About these data: all values are estimated by a machine-learned model of the named method and are neither calculated nor measured. Some random noise has been added.

For the work of separation after relaxation of the Ag(111)-on-B-type pentoxide-type Ta2O5(100) interface carrying B at a coverage of 0.47 ML (remark: this method failed a lab check: a work of adhesion's change between two substrates), estimated r2SCAN+rVV10 yields about 1.1 J/m².
Here the relaxed work of adhesion for the TiN(001)/sinoite-type Si2N2O(110) interface with an amount of F equivalent to 0.36 ML (remark: not checked against measurements) is given by estimated r2SCAN as 0.93 J/m2.
In the case of the first-neighbour pair formed by the Cu-on-Si substitution and a vacancy on the Si sublattice in 4H-SiC (remark: all defects neutral), the pair binding energy from estimated HSE06 is 0.5 eV.
Property: binding energy (cost of moving the two defects far apart, all species neutral); system: substitutional Nb on the Ti site directly beside Ag on the Ti sublattice in TiO2 (I41/amd); estimated HSE06 value: 3.3 eV.
The estimated r2SCAN functional places the dopant segregation energy (positive if the dopant prefers the semiconductor interior to every interface site) for P occupying one Ge site where amorphous Lu2O3 meets Ge(001) (remark: an idealized interface; a learned potential made the glass) at -0.43 eV.
Based on estimated HSE06, the binding energy (separated minus paired, all defects neutral) for Ni at a site normally held by Zn paired with the O_S substitutional defect at nearest-neighbour distance in ZnS (F-43m) is estimated at 0.69 eV.
Using estimated HSE06, we find that the binding energy (separated minus paired, all defects neutral) for the Na_Ge substitutional defect and the Be_Ge substitutional defect side by side in SiGe, ordered as zinc blende (the real alloy is random) is 1.4 eV.
Within estimated HSE06, the defect-defect binding energy for the nearest-neighbour configuration of a single Pd interstitial and Mo occupying one Si site in 3C-SiC (remark: all defects neutral) comes to about 2.2 eV.
[estimated r2SCAN] The segregation energy (best interface site versus semiconductor bulk, negative values favour pile-up) for the Al (fcc)/Si(111) heterointerface hosting an interstitial Cr atom (remark: an idealized interface) is -1.86 eV.
Based on estimated r2SCAN, the interfacial segregation energy for an extra Zr atom between lattice sites at the interface of Si(001) with an overlayer of alpha-FeSi2 (remark: an idealized interface) is estimated at -2.5 eV.
With exchange and correlation described by estimated HSE06, the incremental binding energy (separate cluster and interstitial minus the combined complex, all neutral) for the Li_i defect trapped by a vacant site bordered by three Zn in substitutional positions in Si (Fd-3m) is 1.8 eV.
Estimated neutral complex binding energy for In2O3 with a single Sr atom replacing In sitting right next to Mg substituting for In (estimated HSE06): 0.2 eV.
Using estimated HSE06, we find that the defect-defect binding energy for a pair of adjacent defects in ZnS comprising one C atom in place of a host S atom and a single O interstitial (remark: all defects neutral) is 3.2 eV.
Within estimated r2SCAN, the work of separation after relaxation for a layer of Pt(001) on a substrate of rock salt-type KCl(110) with an amount of O equivalent to 0.50 ML sandwiched between them (remark: not checked against measurements) comes to 0.5 J/m2.
